Predictions of a model fitted to DFT for real and hypothetical materials.

Q: What does ML-r²SCAN+rVV10 give for amorphous Si59Mg35B6 oxide (remark: a learned potential made the glass)?
A: The tensile modulus is 80 GPa.

Task: estimate the ML-r²SCAN+rVV10 result for LaInAsSe glass (atomic ratio La:In:As:Se = 13:10:6:71) (remark: a learned potential made the glass).
Answer: tensile modulus 25.1 GPa

Task: estimate the ML-r²SCAN+rVV10 result for Y–Hf–Al–O glass (16.8 at.% Y, 13.8 at.% Hf, 6.7 at.% Al and 62.8 at.% O) (remark: a learned potential made the glass).
Answer: tensile modulus 130 GPa

Task: estimate the ML-r²SCAN+rVV10 result for GeSiSbTe glass (atomic ratio Ge:Si:Sb:Te = 7:7:60:26) (remark: a learned potential made the glass).
Answer: tensile modulus 27.6 GPa

Task: estimate the ML-r²SCAN+rVV10 result for Al–Hf–Ti–O glass (15.8 at.% Al, 12.6 at.% Hf, 7.6 at.% Ti and 64 at.% O) (remark: a learned potential made the glass).
Answer: tensile modulus 148 GPa

Task: estimate the ML-r²SCAN+rVV10 result for TaBNH glass (atomic ratio Ta:B:N:H = 13:79:3:5, mass density 2.289 g cm⁻³) (remark: a learned potential made the glass).
Answer: tensile modulus 290 GPa

Task: estimate the ML-r²SCAN+rVV10 result for amorphous Ge17Ti65As18 (remark: a learned potential made the glass).
Answer: tensile modulus 130 GPa

Task: estimate the ML-r²SCAN+rVV10 result for GaPSe glass (atomic ratio Ga:P:Se = 12:13:75) (remark: a learned potential made the glass).
Answer: tensile modulus 17.3 GPa

Task: estimate the ML-r²SCAN+rVV10 result for amorphous Zr55Co45 oxynitride with 46% N (remark: a learned potential made the glass).
Answer: tensile modulus 135 GPa

Q: What does ML-r²SCAN+rVV10 give for TaCH glass (atomic ratio Ta:C:H = 42:51:7, mass density 2.535 g cm⁻³) (remark: a learned potential made the glass)?
A: The tensile modulus is 282 GPa.

Q: What does ML-r²SCAN+rVV10 give for Hf–Si–O–N glass (34.2 at.% Hf, 4.2 at.% Si, 30.8 at.% O and 30.8 at.% N) (remark: a learned potential made the glass)?
A: The tensile modulus is 164 GPa.

Q: What does ML-r²SCAN+rVV10 give for Ti–Ca–Ba–O glass (21.6 at.% Ti, 11.8 at.% Ca, 5.9 at.% Ba and 60.8 at.% O) (remark: a learned potential made the glass)?
A: The tensile modulus is 81 GPa.

Task: estimate the ML-r²SCAN result for CoZrGeP glass (atomic ratio Co:Zr:Ge:P = 44:22:9:25) (remark: a learned potential made the glass; the modulus is about 15% above a fully relaxed glass's).
Answer: tensile modulus 159 GPa

Q: What does ML-r²SCAN+rVV10 give for Sn–Ga–Ca–Zn–O glass (17.1 at.% Sn, 10.5 at.% Ga, 7.8 at.% Ca, 3.5 at.% Zn and 61.2 at.% O) (remark: a learned potential made the glass)?
A: The tensile modulus is 111 GPa.

Q: What does ML-r²SCAN+rVV10 give for C:H glass (69 at.% C and 31 at.% H, mass density 2.023 g cm⁻³) (remark: a learned potential made the glass)?
A: The tensile modulus is 185 GPa.

Q: What does ML-r²SCAN+rVV10 give for Si–Ge–O–N glass (26.8 at.% Si, 8.5 at.% Ge, 53.1 at.% O and 11.7 at.% N) (remark: a learned potential made the glass)?
A: The tensile modulus is 84 GPa.

Q: What does ML-r²SCAN+rVV10 give for amorphous Zn52Sn37As11 oxide (remark: a learned potential made the glass)?
A: The tensile modulus is 106 GPa.

Q: What does ML-r²SCAN+rVV10 give for GePTeSe glass (atomic ratio Ge:P:Te:Se = 7:6:8:79) (remark: a learned potential made the glass)?
A: The tensile modulus is 13.4 GPa.

Task: estimate the ML-r²SCAN+rVV10 result for Si–Mg–O–N glass (26.5 at.% Si, 13.7 at.% Mg, 46.1 at.% O and 13.8 at.% N) (remark: a learned potential made the glass).
Answer: tensile modulus 117 GPa

Q: What does ML-r²SCAN+rVV10 give for SnAsSb glass (atomic ratio Sn:As:Sb = 11:29:60) (remark: a learned potential made the glass)?
A: The tensile modulus is 34.2 GPa.

Q: What does ML-r²SCAN+rVV10 give for amorphous Si67Al33 oxynitride with 40% N (remark: a learned potential made the glass)?
A: The tensile modulus is 158 GPa.

Q: What does ML-r²SCAN+rVV10 give for Hf–Pb–Sr–O glass (20.6 at.% Hf, 11.5 at.% Pb, 7.5 at.% Sr and 60.3 at.% O) (remark: a learned potential made the glass)?
A: The tensile modulus is 72 GPa.

Q: What does ML-r²SCAN+rVV10 give for amorphous As69Si31 oxide (remark: a learned potential made the glass)?
A: The tensile modulus is 47.7 GPa.

Task: estimate the ML-r²SCAN+rVV10 result for Al–Ti–Hf–O glass (22.6 at.% Al, 10.8 at.% Ti, 3.7 at.% Hf and 62.9 at.% O) (remark: a learned potential made the glass).
Answer: tensile modulus 150 GPa